Surrogate-model predictions

Ga migration by the interstitial mechanism in CaF2 (Fm-3m) (fluorite-type, charge -1) was studied in ML-r2SCAN meta-GGA, where its migration barrier equals 0.77 eV.

Within estimated HSE06 hybrid DFT, the vacancy–Cu complex (Vac_O–Cuᵢ) in quartz-type germanium dioxide is found to have a complex binding energy (neutral defects, energy cost of separating the pair) of 1.08 eV.

Within surrogate HSE06 hybrid DFT, C on Hf's site next to I on O's site in monoclinic HfO2 (P21/c) is found to have a complex binding energy (neutral defects, energy cost of separating the pair) of 3.74 eV.

The B–Co complex (B_C–Coᵢ) in 3C-silicon carbide (F4̄3m, #216) was studied in ML-predicted HSE06 hybrid DFT (remark: shallow levels aren't counted), where its (+1/0) CTL above the VBM equals 1.49 eV.

Within ML-predicted HSE06 hybrid DFT, the Fe–Li complex (Fe_Al–Li_Al) in aluminum nitride is found to have a complex binding energy (Fe_Al⁰ + Li_Al⁻¹ -> (Fe_Al-Li_Al)⁻¹, energy cost of separating the pair) of 0.36 eV.

The I–Sn complex (I_Te–Sn_Cd) in cadmium telluride was studied in surrogate HSE06 hybrid DFT (remark: shallow levels aren't counted), where its (+3/+1) CTL above the VBM equals 0.34 eV.

W hopping between interstitial positions in wurtzite beryllium oxide (q=0) was studied in estimated r2SCAN meta-GGA, where its migration barrier equals 2.04 eV.

The C–Mn complex (Cᵢ–Mnᵢ) in silicon was studied in ML-estimated HSE06 hybrid DFT, where its complex binding energy (n-type limit, EF = Ec, energy cost of separating the pair) equals 2.23 eV.

The Mn–O complex (Mn_Si–O_Si) in zinc-blende Si₀.₅Ge₀.₅ (F4̄3m, #216) (an ordered alloy) was studied in ML-predicted HSE06 hybrid DFT, where its complex binding energy (Mn_Si⁰ + O_Si⁺¹ -> (Mn_Si-O_Si)⁺¹, energy cost of separating the pair) equals 0.67 eV.

Vacancy-mediated Te diffusion on the O sublattice in zircon-type hafnium silicate (q=0) was studied in ML-estimated HSE06 hybrid DFT, where its migration barrier equals 4.56 eV.

A vacancy of Sn next to interstitial Li in rutile SnO2 (P42/mnm) was studied in ML-HSE06 hybrid DFT (remark: shallow levels aren't counted), where its (+1/0) CTL above the VBM equals 1.31 eV.

Sb hopping between interstitial positions in bulk 2H-molybdenum disulfide (q=+1) was studied in ML-estimated r2SCAN meta-GGA, where its migration barrier equals 0.91 eV.

Within ML-HSE06 hybrid DFT, the Fe–Si complex (Fe_Ga–Si_Ga) in β-gallium oxide (C2/m, #12) is found to have a complex binding energy (Fe_Ga⁺¹ + Si_Ga⁺¹ -> (Fe_Ga-Si_Ga)⁺², energy cost of separating the pair) of -0.23 eV.

Within estimated HSE06 hybrid DFT, the Mg–Y complex (Mg_Al–Y_Al) in θ-alumina (C2/m, #12) is found to have a complex binding energy (Mg_Al⁰ + Y_Al⁰ -> (Mg_Al-Y_Al)⁰, energy cost of separating the pair) of 0.37 eV.

Fe on Hf's site next to N on O's site in HfZrO4 (Pc) (an ordered alloy) was studied in ML-HSE06 hybrid DFT, where its complex binding energy (Fe_Hf⁻² + N_O⁻¹ -> (Fe_Hf-N_O)⁻³, energy cost of separating the pair) equals -0.35 eV.

The K–Cr complex (K_Si–Crᵢ) in quartz (silica) (P3₂21, #154) was studied in ML-estimated HSE06 hybrid DFT (remark: shallow levels aren't counted), where its (+1/0) CTL above the VBM equals 2.73 eV.

Ba on Si's site next to Ti on Si's site in β-Si3N4 (P63/m) was studied in estimated HSE06 hybrid DFT, where its complex binding energy (Ba_Si⁻² + Ti_Si⁰ -> (Ba_Si-Ti_Si)⁻², energy cost of separating the pair) equals 0.49 eV.

Vacancy-mediated Sr diffusion on the Mg sublattice in magnesium oxide (q=-2) was studied in ML-estimated r2SCAN meta-GGA, where its migration barrier equals 2.37 eV.

Ca replacing Zr paired with vanadium in an interstitial position in baddeleyite (zirconia) was studied in ML-estimated HSE06 hybrid DFT, where its complex binding energy (Ca_Zr⁻² + vanadiumᵢ⁺¹ -> (Ca_Zr-vanadiumᵢ)⁻¹, energy cost of separating the pair) equals 0.81 eV.

Vacancy-mediated Se diffusion on the O sublattice in bixbyite yttrium oxide (q=0) was studied in ML-r2SCAN meta-GGA, where its migration barrier equals 2.53 eV.

Within surrogate HSE06 hybrid DFT, the N–Cu complex (N_B–Cuᵢ) in hexagonal boron nitride is found to have a complex binding energy (N_B⁰ + Cuᵢ⁺¹ -> (N_B-Cuᵢ)⁺¹, energy cost of separating the pair) of 1.18 eV.

The La–Zn complex (La_Ti–Zn_Ti) in tetragonal strontium titanate was studied in ML-predicted HSE06 hybrid DFT, where its complex binding energy (La_Ti⁺¹ + Zn_Ti⁰ -> (La_Ti-Zn_Ti)⁺¹, energy cost of separating the pair) equals 0.63 eV.

Bi hopping between interstitial positions in germanium (q=+1) was studied in ML-estimated HSE06 hybrid DFT, where its migration barrier equals 1.31 eV.

As on Zn's site next to F on O's site in wurtzite ZnO (P63mc) was studied in surrogate HSE06 hybrid DFT, where its complex binding energy (neutral defects, energy cost of separating the pair) equals -0.26 eV.